Estimates, from a fitted model

ML-estimated c lattice parameter [Å]
ErZnNiAs2 (No. 164): 7.22
Co0.75Fe0.25Sb (No. 191): 5.64
Cd2HgGe2O7 (No. 113): 6.03
HoCuZnAu2 (P-3m1): 5.49
AgBS2 (I-42d): 8.67
Lu2Te3O7 (P63/mmc): 12.89
CaAl2Te4 (No. 140): 7.01
Ca3AsFe3Si2O14 (No. 150): 5.60
indium(III) chloride (No. 148): 21.18
Ir0.93Co0.07O2 (No. 136): 4.004
ErGe6Al6 (No. 191): 12.29
Rb1.31K0.69NiO2 (No. 139): 13.88
AgAs2CdGd (No. 164): 7.20
Tb3Fe0.1In1.6S6.65Se0.35 (No. 173): 8.46
Ti0.53Hf0.47B2 (No. 191): 3.825
La2Al2F (No. 194): 11.46